Provenance: each value below was estimated by a machine-learned model emulating the named method, and none was calculated or measured. Some random noise has been added.

As for the Ti_Hf–W_i complex in ferroelectric orthorhombic HfO2, the pair binding energy for neutral defects (energy released on pairing) with estimated HSE06 comes out at 2.00 eV.
If you need the E_bind for neutral defects (isolated defects minus complex) for interstitial Cr next to interstitial Mo in ZnTe (F-43m), estimated HSE06 gives 2.5 eV.
If you need the binding energy (positive if they attract) (between neutral defects) for Bi on O's site next to P on O's site in cubic Sc2O3 (Ia-3), estimated HSE06 gives 0.95 eV.
When an arsenic–bismuth defect pair (As(O)–Bi(O)) in hafnon (hafnium silicate) is treated with estimated HSE06, the association energy (energy released on pairing) for neutral pair from neutral constituents is 1.0 eV.
If estimated HSE06 is used for Sb on O's site next to interstitial Mn in Cu2O (Pn-3m), the resulting association energy for neutral pair from neutral constituents (energy cost of separating the pair) is 1.95 eV.
This section concerns the Fe-O pair (Fe_i–O_i) in alpha-Al2O3 (R-3c), whose pairing energy (neutral defects, positive means attraction) in estimated HSE06 is 3.73 eV.
Result for sulfur at an interstitial site next to lithium at an interstitial site (Sᵢ–Liᵢ) in zinc-blende aluminum arsenide, estimated HSE06 level, binding energy Eb for neutral defects (energy released on pairing): 1.1 eV.
In the estimated HSE06 description of a nearest-neighbor C_i–Fe_i pair in zinc blende BN, the pairing energy for neutral defects (> 0 is attractive) is 4.0 eV.
As for the zirconium–iron complex (Zr_Mo–Feᵢ) in 2H-moly disulfide (P6₃/mmc), the E_bind for neutral defects (> 0 is attractive) with estimated HSE06 comes out at 1.26 eV.
Method: estimated HSE06; property: association energy for neutral defects (energy released on pairing); structure: a W–Co defect pair (W(i)–Co(i)) in cubic Y2O3 (Ia-3, cubic); value: 2.1 eV.
For Cu_{Zr}–Agᵢ in zircon-type ZrSiO₄, the estimated HSE06 pairing energy for neutral defects (energy released on pairing) is 6.4 eV.
